Sr$_{3}$Ga$_{3}$SbSi$_{2}$O$_{14}$ (P321), substitutional N on the O site (NO); ML-hybrid DFT (HSE06) (remark: further charges may be stable); transition level above valence band (0/-1) 2.63 eV
BaF₇Ta (Pa3̄), N dopant on a F site; ML-r2SCAN with HSE06 band edges (remark: further charges may be stable); transition level above valence band (0/-1) 4.12 eV
Zn$_{3}$MnS$_{4}$ (I-42m), Mn vacancy (VMn); ML-hybrid DFT (HSE06) (remark: further charges may be stable); transition level above valence band (0/-1) 0.87 eV
KC$_{3}$O$_{4}$Ga$_{3}$ (C2/m), Ga vacancy (VGa); ML-r2SCAN with HSE06 band edges (remark: further charges may be stable); transition level above valence band (0/-1) 1.55 eV
ordered IrTe$_{1.5}$Se$_{1.5}$ (Pmn2$_{1}$), Se self-interstitial (Se$_{\mathrm{i}}$); ML-hybrid DFT (HSE06) (remark: further charges may be stable); transition level above valence band (0/-1) 0.55 eV
K2ZnSb(SH)S3 (P-1), P on S's site; ML-hybrid DFT (HSE06) (remark: further charges may be stable); transition level above valence band (0/-1) 1.61 eV
GaAl2As3 (Cc), Mg on Al's site; ML-hybrid DFT (HSE06) (remark: further charges may be stable); transition level above valence band (0/-1) 0.02 eV
zircon-type hafnium orthosilicate, substitutional N on the O site (NO); ML-r2SCAN with HSE06 band edges (remark: further charges may be stable); transition level above valence band (0/-1) 2.59 eV
phosphorus (Cmce), O on a lattice site (OP); ML-hybrid DFT (HSE06) (remark: further charges may be stable); transition level above valence band (0/-1) 0.07 eV
Cu$_{2}$GaAlTe$_{4}$ (I-4), substitutional Si on the Ga site (SiGa); ML-DD-RSH-CAM (remark: further charges may be stable); transition level above valence band (0/-1) 1.44 eV
ScTaO4 (P2/c), Ti on Sc's site; ML-hybrid DFT (HSE06) (remark: further charges may be stable); transition level above valence band (0/-1) 5.04 eV
Ca$_{5}$Al$_{2}$P$_{6}$ (Pbam), substitutional C on the P site (CP); ML-r2SCAN with HSE06 band edges (remark: further charges may be stable); transition level above valence band (0/-1) 0.50 eV
Na$_{3}$Y$_{3}$Cu$_{6}$As$_{4}$Se$_{18}$ (I-42m), Na vacancy (VNa); ML-hybrid DFT (HSE06) (remark: further charges may be stable); transition level above valence band (0/-1) 0.07 eV
La$_{2}$O$_{2}$(O$_{2}$) (C2/m), substitutional Re on the O site (ReO); ML-hybrid DFT (HSE06) (remark: further charges may be stable); transition level above valence band (0/-1) 3.56 eV
NaPr(TeO$_{4}$)$_{2}$ (P-1), Pr vacancy (VPr); ML-hybrid DFT (HSE06) (remark: further charges may be stable; 4f levels left out); transition level above valence band (0/-1) 1.68 eV
Be$_{2}$Sn$_{2}$As$_{3}$Sb (C2), substitutional C on the Sb site (CSb); ML-r2SCAN with HSE06 band edges (remark: further charges may be stable); transition level above valence band (0/-1) 0.01 eV
ZnZrTa$_{2}$O$_{8}$ (P2), substitutional Li on the Zn site (LiZn); ML-DD-RSH-CAM (remark: further charges may be stable); transition level above valence band (0/-1) 1.69 eV
Ag$_{2}$BeSnS$_{4}$ (I-4), substitutional B on the Sn site (BSn); ML-r2SCAN with HSE06 band edges (remark: further charges may be stable); transition level above valence band (0/-1) 0.31 eV
CsRbGeO$_{2}$S (C2/m), substitutional C on the O site (CO); ML-hybrid DFT (HSE06) (remark: further charges may be stable); transition level above valence band (0/-1) 2.94 eV
K$_{3}$BAs$_{2}$ (C2/c), substitutional Pm on the K site (PmK); ML-r2SCAN+rVV10 with HSE06 band edges (remark: further charges may be stable; 4f levels left out); transition level above valence band (0/-1) 1.95 eV
Mg$_{2}$InPN$_{4}$ (Pmn2$_{1}$), substitutional Li on the Mg site (LiMg); ML-r2SCAN with HSE06 band edges (remark: further charges may be stable); transition level above valence band (0/-1) 1.01 eV
Li$_{6}$Mg$_{6}$SiO$_{12}$ (P-1), O self-interstitial (O$_{\mathrm{i}}$); ML-hybrid DFT (HSE06) (remark: further charges may be stable); transition level above valence band (0/-1) 2.79 eV
CaAu$_{2}$O$_{4}$ (I4$_{1}$/a), substitutional C on the O site (CO); ML-r2SCAN with HSE06 band edges (remark: further charges may be stable); transition level above valence band (0/-1) 2.58 eV
AgAlGeTe4 (P21/c), Ge vacancy; ML-r2SCAN+rVV10 with HSE06 band edges (remark: further charges may be stable); transition level above valence band (0/-1) 0.69 eV